Surrogate-model predictions

{"compound": "HfSiO4", "space_group": "I41/amd", "system": "Ru migration by the interstitial mechanism, zircon-type, charge 0", "method": "ML-predicted r²SCAN", "migration barrier [eV]": 0.97}
{"compound": "BAs", "space_group": "F-43m", "system": "Sb migration by the vacancy mechanism, zinc-blende, on B's site, paired with a vacancy of B, charge +1", "method": "ML-estimated r²SCAN", "migration barrier [eV]": 4.38}
{"compound": "InGaZnO4", "space_group": "P2/m", "system": "Co migration by the interstitial mechanism, ordered crystalline, charge +3", "method": "ML-HSE", "migration barrier [eV]": 1.29}
{"compound": "Si", "space_group": "Fd-3m", "system": "migration of the Cl interstitial, diamond-cubic, q = -1", "method": "ML-estimated r²SCAN", "migration barrier [eV]": 1.21}
{"compound": "C", "space_group": "Fd-3m", "system": "diffusion of C-site Si via C vacancies, diamond-cubic, q = -1", "method": "ML-estimated HSE", "migration barrier [eV]": 7.92}
{"compound": "SiC", "space_group": "P63mc", "system": "Cr migration by the interstitial mechanism, 4H, charge +3", "method": "ML-HSE", "migration barrier [eV]": 3.12}
{"compound": "GaN", "space_group": "P63mc", "system": "Ti migration by the interstitial mechanism, wurtzite, charge +1", "method": "ML-estimated HSE", "migration barrier [eV]": 1.89}
{"compound": "Al2O3", "space_group": "R-3c", "system": "Sr migration by the vacancy mechanism, corundum, on Al's site, paired with a vacancy of Al, charge -4", "method": "surrogate r²SCAN", "migration barrier [eV]": 2.85}
{"compound": "HfO2", "space_group": "Pca21", "system": "As migration by the interstitial mechanism, polar orthorhombic, charge +3", "method": "ML-predicted r²SCAN", "migration barrier [eV]": 2.15}
{"compound": "In2O3", "space_group": "Ia-3", "system": "migration of the W interstitial, bixbyite, q = +3", "method": "surrogate HSE", "migration barrier [eV]": 1.83}
{"compound": "Si3N4", "space_group": "P63/m", "system": "Sb migration by the interstitial mechanism, β-phase, charge +1", "method": "ML-predicted HSE", "migration barrier [eV]": 0.12}
{"compound": "Sc2O3", "space_group": "Ia-3", "system": "As migration by the vacancy mechanism, bixbyite, on O's site, paired with a vacancy of O, charge -1", "method": "surrogate HSE", "migration barrier [eV]": 3.79}
{"compound": "CdTe", "space_group": "F-43m", "system": "migration of the Be interstitial, zinc-blende, q = 0", "method": "estimated HSE", "migration barrier [eV]": 0.68}
{"compound": "GeO2", "space_group": "P4_2/mnm", "system": "migration of the Y interstitial, rutile, q = +1", "method": "ML-predicted r²SCAN", "migration barrier [eV]": 1.14}
{"compound": "ZnO", "space_group": "P6_3mc", "system": "diffusion of Zn-site Nb via Zn vacancies, wurtzite, q = +1", "method": "ML-HSE", "migration barrier [eV]": 1.84}
{"compound": "InP", "space_group": "F-43m", "system": "W migration by the interstitial mechanism, zinc-blende, charge 0", "method": "surrogate r²SCAN", "migration barrier [eV]": 1.16}
{"compound": "LaAlO3", "space_group": "R-3c", "system": "migration of the N interstitial, rhombohedral, q = -1", "method": "estimated r²SCAN", "migration barrier [eV]": 1.36}
{"compound": "GaAs", "space_group": "F-43m", "system": "O migration by the interstitial mechanism, zinc-blende, charge 0", "method": "ML-predicted r²SCAN", "migration barrier [eV]": 1.92}
{"compound": "AlAs", "space_group": "F-43m", "system": "migration of the Be interstitial, zinc-blende, q = +2", "method": "estimated r²SCAN", "migration barrier [eV]": 0.53}
{"compound": "WS2", "space_group": "P63/mmc", "system": "vanadium migration by the interstitial mechanism, bulk 2H, charge +1", "method": "surrogate r²SCAN", "migration barrier [eV]": 1.19}
{"compound": "LiTaO3", "space_group": "R3c", "system": "migration of the Pt interstitial, rhombohedral, q = +1", "method": "surrogate HSE", "migration barrier [eV]": 1.58}
{"compound": "Nb", "space_group": "Im-3m", "system": "Al migration by the vacancy mechanism, bcc, on Nb's site, paired with a vacancy of Nb", "method": "ML-predicted r²SCAN", "migration barrier [eV]": 0.98}
{"compound": "Y3Al5O12", "space_group": "Ia-3d", "system": "migration of the Ga interstitial, garnet, q = -1", "method": "estimated HSE", "migration barrier [eV]": 0.67}
{"compound": "Ge", "space_group": "Fd-3m", "system": "migration of the P interstitial, diamond-cubic, q = +1", "method": "surrogate HSE", "migration barrier [eV]": 0.56}
{"compound": "ZrO2", "space_group": "P21/c", "system": "Sn migration by the interstitial mechanism, monoclinic, charge +2", "method": "ML-predicted r²SCAN", "migration barrier [eV]": 2.39}
{"compound": "GaSb", "space_group": "F-43m", "system": "migration of the Sn interstitial, zinc-blende, q = +2", "method": "estimated r²SCAN", "migration barrier [eV]": 1.14}
{"compound": "MoS2", "space_group": "P6_3/mmc", "system": "migration of the H interstitial, bulk 2H, q = +1", "method": "ML-estimated r²SCAN", "migration barrier [eV]": 0.55}
{"compound": "SrTiO3", "space_group": "I4/mcm", "system": "migration of the W interstitial, tetragonal, q = +4", "method": "estimated HSE", "migration barrier [eV]": 2.79}
{"compound": "ZnTe", "space_group": "F-43m", "system": "F migration by the vacancy mechanism, zinc-blende, on Te's site, paired with a vacancy of Te, charge +2", "method": "estimated r²SCAN", "migration barrier [eV]": 1.76}
{"compound": "TiO2", "space_group": "P4_2/mnm", "system": "diffusion of Ti-site Zn via Ti vacancies, rutile, q = -6", "method": "ML-r²SCAN", "migration barrier [eV]": 1.53}
{"compound": "ZnSe", "space_group": "F-43m", "system": "diffusion of Zn-site Ba via Zn vacancies, zinc-blende, q = -2", "method": "estimated r²SCAN", "migration barrier [eV]": 1.87}
{"compound": "YOF", "space_group": "R-3m", "system": "migration of the Ca interstitial, rhombohedral, q = +2", "method": "estimated r²SCAN", "migration barrier [eV]": 1.82}